Bi2NiRuO6 [P2_1/c]
functional: ML-r2SCAN+U
θD (from mean phonon frequency): 565 K

TiMn3Ag3O10 [P-1]
functional: ML-r2SCAN+U
θD (from mean phonon frequency): 671 K

Na3VO4 [Pnma]
functional: ML-r2SCAN
θD (from mean phonon frequency): 641 K

Ca6TeSe5 [C2/m]
functional: ML-r2SCAN+rVV10
θD (from mean phonon frequency): 284 K

ZnCd2Rh2S6 [C2/c]
functional: ML-r2SCAN
θD (from mean phonon frequency): 414 K

CaZn2F6 [P-31m]
functional: ML-r2SCAN
θD (from mean phonon frequency): 481 K

SrZn4Sn3O12 [Pmma]
functional: ML-r2SCAN
θD (from mean phonon frequency): 630 K

CuGaAlTeSe3 [P1]
functional: ML-r2SCAN+rVV10
θD (from mean phonon frequency): 315 K

ZrAu [P4/nmm]
functional: ML-r2SCAN
θD (from mean phonon frequency): 244 K

CH5FO4PLa [P2_12_12_1]
functional: ML-r2SCAN+rVV10
θD (from mean phonon frequency): 1710 K

Cs3ZrAlCuF13 [P1]
functional: ML-r2SCAN+rVV10
θD (from mean phonon frequency): 500 K

CsF [Pm-3m]
functional: ML-r2SCAN+rVV10
θD (from mean phonon frequency): 218 K

BaFe2S2 [P2_1/m]
functional: ML-r2SCAN+rVV10
θD (from mean phonon frequency): 341 K

CrVO3 [R3c]
functional: ML-r2SCAN
θD (from mean phonon frequency): 771 K

K2Y2Si3H5N7 [Cc]
functional: ML-r2SCAN
θD (from mean phonon frequency): 1389 K

BaCd2P2 [P-3m1]
functional: ML-r2SCAN
θD (from mean phonon frequency): 284 K

Tc5Sn [R32]
functional: ML-r2SCAN
θD (from mean phonon frequency): 334 K

SrRuO4 [I4_1/a]
functional: ML-r2SCAN
θD (from mean phonon frequency): 626 K

Na4CeTe4 [P-42_1c]
functional: ML-r2SCAN
θD (from mean phonon frequency): 204 K

K3P5O14 [P31m]
functional: ML-r2SCAN
θD (from mean phonon frequency): 954 K

monoclinic Na3FeF6
functional: ML-r2SCAN+U
θD (from mean phonon frequency): 476 K

Ag3MoF8 [R-3m]
functional: ML-r2SCAN
θD (from mean phonon frequency): 422 K

In4BiAs3 [P-43m]
functional: ML-r2SCAN+rVV10
θD (from mean phonon frequency): 251 K

CrAs [Pnma]
functional: ML-r2SCAN
θD (from mean phonon frequency): 360 K

LiSc2NbN4 [Fmm2]
functional: ML-r2SCAN
θD (from mean phonon frequency): 742 K

ordered In0.875Al0.125As [P3m1]
functional: ML-r2SCAN+rVV10
θD (from mean phonon frequency): 301 K

CdSiSn2HgSe8 [I-42d]
functional: ML-r2SCAN+rVV10
θD (from mean phonon frequency): 283 K

Ba2YTaO6 [R-3]
functional: ML-r2SCAN
θD (from mean phonon frequency): 534 K

Sr6(BP4O16)(PO4) [I-4c2]
functional: ML-r2SCAN
θD (from mean phonon frequency): 897 K

Mg2Cd3Ge2As3P3 [Ibam]
functional: ML-r2SCAN+rVV10
θD (from mean phonon frequency): 352 K

Ca3Bi2MoPd2O10 [P42/m]
functional: ML-r2SCAN
θD (from mean phonon frequency): 590 K

Na3Y11FeF42 [P1]
functional: ML-r2SCAN
θD (from mean phonon frequency): 509 K